Surrogate-model predictions

{"compound": "cubic PrB6(111)/cubic HoTe(100) junction", "method": "ML-r2SCAN+rVV10", "work of separation [J/m²]": 1.15}
{"compound": "tetragonal InPS4(100)/hexagonal InN(11-20) junction", "method": "ML-r2SCAN+rVV10", "work of separation [J/m²]": 0.71}
{"compound": "hexagonal Lu(10-10)/rhombohedral SrCeN2(10-14) junction", "method": "ML-r2SCAN+rVV10", "remark": "this method failed a lab check: work of separation", "work of separation [J/m²]": 1.87}
{"compound": "orthorhombic NaMgF3(001)/cubic ScNiSb(110) junction", "method": "ML-r2SCAN+rVV10", "work of separation [J/m²]": 0.58}
{"compound": "monoclinic Sr2Ru3O10(10-1)/tetragonal MoO2(001) junction", "method": "ML-r2SCAN+rVV10", "work of separation [J/m²]": 2.37}
{"compound": "orthorhombic Cu3Sn(100)/cubic TiRe(110) junction", "method": "ML-r2SCAN+rVV10", "work of separation [J/m²]": 3.6}
{"compound": "cubic TmIn3(100)/orthorhombic YF3(010) junction", "method": "ML-r2SCAN+rVV10", "remark": "this method failed a lab check: work of separation", "work of separation [J/m²]": 0.62}
{"compound": "Ce(001) on ZnO(10−10) (wurtzite structure)", "method": "ML-r2SCAN+rVV10", "remark": "this method failed a lab check: a work of adhesion's change between two substrates", "work of separation [J/m²]": 2.19}
{"compound": "rhombohedral Pt3Te4(0001)/rhombohedral SrCN2(01-12) junction", "method": "ML-r2SCAN+rVV10", "remark": "this method failed a lab check: work of separation", "work of separation [J/m²]": 0.34}
{"compound": "hexagonal Cd(10-11)/tetragonal CuAlTe2(110) junction", "method": "ML-r2SCAN+rVV10", "remark": "this method failed a lab check: work of separation", "work of separation [J/m²]": 0.89}
{"compound": "Ta-terminated Ta2N(10−11) (ε-Fe2N structure) with a Rh(111) overlayer", "method": "ML-r2SCAN+rVV10", "remark": "this method has passed no lab check, and failed one on pairs that react", "work of separation [J/m²]": 5.66}
{"compound": "rhombohedral As(0001)/orthorhombic ZrSi(010) junction", "method": "ML-r2SCAN+rVV10", "work of separation [J/m²]": 0.75}